Estimated by a model fitted to DFT

Crystal	Symmetry	Case	Theory	Migration barrier [eV]
anatase O2Ti	I41/amd, #141	In_{i} migration, q = +1	ML-predicted r2SCAN	0.84
rhombohedral AlLaO3	R-3c, #167	Au_{i} migration, q = +2	ML-predicted r2SCAN	1.86
wurtzite BeO	P63mc, #186	Ru_{i} migration, q = +2	estimated HSE06	2.13
tetragonal OSn	P4/nmm, #129	Pd_{i} migration, q = +1	ML-predicted r2SCAN	0.69
ZrO2	P42/nmc	In migration by the interstitial mechanism, tetragonal, charge +3	ML-r2SCAN	2.14
β-N4Si3	P63/m, #176	Hf_{i} migration, q = 0	ML-predicted r2SCAN	0.68
rutile O2Sn	P42/mnm, #136	V_{Sn}-mediated C_{Sn} diffusion, q = -4	ML-estimated r2SCAN	2.42
rhombohedral FOY	R-3m, #166	Pd_{i} migration, q = +1	estimated r2SCAN	1.6